Learned estimates of DFT results for known or invented materials (not simulated directly).

[ML-r²SCAN+rVV10 with HSE06 band edges] 1L-GaSe/VTe2 (remark: this method failed a lab check): φ_Bn = 1.42 eV
[ML-r2SCAN meta-GGA] CeCoB4 (I4/mmm): modulus of elasticity in shear = 168 GPa
[ML-r2SCAN meta-GGA] a-NiB (atomic ratio Ni:B = 23:77) (remark: a learned potential made the glass): density = 5.63 g cm⁻³
[ML-HSE06 + spin-orbit coupling] CdS0.75Te0.25/Al0.125Ga0.875Sb, strained to GaSb (001) (remark: this method failed a lab check): conduction band step from CdS0.75Te0.25 to Al0.125Ga0.875Sb = 0.62 eV
[ML-RPBE] bismuth(III) telluride (Bi2Te3) (P63/mmc), (0001) face: hydrogen adsorption energy calculated with the RPBE functional = 1.33 eV
[ML-r2SCAN meta-GGA] (110)-oriented Li3Ca4Ga12Au21 surface (C2/m): surface energy γ = 0.80 J/m^2
[ML-r²SCAN+rVV10] a-Si–B–Al–O (17.5 at.% Si, 15.3 at.% B, 3.6 at.% Al and 63.5 at.% O) (remark: a learned potential made the glass): density = 2.08 g cm⁻³
[ML-r2SCAN meta-GGA] TbGa8CoSb3Au12 (P4/mmm): plasma frequency = 5.18 eV
[ML-r²SCAN+rVV10] amorphous In91Cr9 at 2.223 g/cm³ (remark: a learned potential made the glass): E_form = 0.09 eV/atom
[ML-r²SCAN, without spin-orbit coupling, over all directions] Ba2Ge3TiO10 (P21): electron band mass = 2.71 mₑ
[ML-HSE06 hybrid DFT] Zn2MgTeO6 (P-1): E_f = -1.60 eV/atom
[ML-r²SCAN+rVV10 with HSE06 band edges] sulvanite-type Cu3VSe4(100) contacted by tetragonal Mo3B2(201) (remark: this method failed a lab check): φ_Bn = 0.68 eV